# ML estimates for known or invented materials

According to ML-r²SCAN, Sm3Ge2O8Cl (C2/c) (remark: 4f levels left out) has a predicted band-gap energy of 4.88 eV.
At the ML-r²SCAN+rVV10 level, the (001) facet of thallium telluride (Tl2Te3) (C2/c) (from the bulk band edges) shows an ionization potential (IP) of 4.67 eV.
According to ML-r²SCAN, titanium tin oxide (Ti4SnO6) (I4/mmm) has an enthalpy of formation of -2.70 eV per atom.
At the ML-HSE06+SOC level, AlN/In0.0625Al0.8125Ga0.125N, (0001) orientation, at the in-plane lattice constant of GaN (remark: this method failed a lab check) shows a conduction band offset ΔEc (positive if lower in AlN) of -0.63 eV.
At the ML-r²SCAN+rVV10 level, francium cesium potassium hydride (Fr5Cs5K2H12) (Cc) shows a predicted band-gap energy of 2.47 eV.
At the ML-r²SCAN level, BaMn7Ga4Nb4O24(11-20) surface (P3m1) shows an ionization potential (IP) of 4.73 eV.
According to ML-r²SCAN, Ni5Cu2Mg2 intermetallic (C2/m) has an enthalpy of formation of -0.06 eV per atom.
At the ML-r²SCAN level, MgCo2Be8Si (P3m1) shows a predicted band-gap energy of 0.00 eV.
At the ML-r²SCAN+rVV10 level, a film of Tl (0001) on Ni2Si (210) (remark: this method failed a lab check) shows a work of separation (WoS) of 1.64 J/m2.
At the ML-r²SCAN level, La5Ca4Sn4 (I4/m) shows a bare plasma frequency ωpl of 1.31 eV.
At the ML-r²SCAN level, SnSO4 (P21/c) shows an electron band mass of 1.05 m₀.
At the ML-DD-RSH-CAM level, the Al_Pb defect in aluminum lead oxide (Al4PbO7) (Pmn21) (remark: further charges may be stable) shows a (0/-) defect level above the top of the valence band of 5.78 eV.
According to ML-r²SCAN, crystalline MoScN2/a-SiO2 (remark: a learned potential made the glass) has an ideal work of separation with unrelaxed surfaces of 1.02 J/m2.
According to ML-HSE06, CaCoTeO6 (C2) has a predicted band-gap energy of 3.04 eV.
At the ML-r²SCAN+rVV10 level, TlHgYBr6 (P312) shows an electron band mass of 0.81 m₀.
At the ML-r²SCAN level, Ti3Al on amorphous HfSiO4 (remark: a learned potential made the glass; this method failed a lab check) shows a metal gate effective work function of 3.94 eV.
At the ML-r²SCAN level, Ba12Sr5As20I8 (P21) shows a compression modulus of 27.7 GPa.
At the ML-r²SCAN level, cesium europium yttrium oxide (Cs4Eu3YO8) (R-3m) shows an electron band mass of 7.8 m₀.
According to ML-r²SCAN, sodium lanthanum hafnium oxide (Na2LaHfO6) (C2/m) has a bare plasma frequency ωpl of 1.31 eV.
At the ML-HSE06 level, iron vanadium telluride (FeV5Te12) (P21/m) shows a predicted band-gap energy of 0.00 eV.
According to ML-r²SCAN, a-Zr0.75Sn0.25O2 (remark: a learned potential made the glass) has a low-frequency dielectric constant of 20.7.
At the ML-r²SCAN+rVV10 with HSE06 band edges level, R-3 ZnPtF6(01-12) on C2/m Ga2O3(100) shows a valence band offset ΔEv (positive if lower in Ga2O3) of -1.29 eV.
At the ML-r²SCAN with HSE06's shift level, amorphous Si58Y42 oxynitride with 50% N (remark: a learned potential made the glass; this method failed a lab check) shows a predicted E_Tauc of 4.35 eV.
At the ML-r²SCAN+rVV10 with HSE06 band edges level, the C_As defect in CdInAsS (R3m) (remark: further charges may be stable) shows a (0/-) defect level above the top of the valence band of 0.02 eV.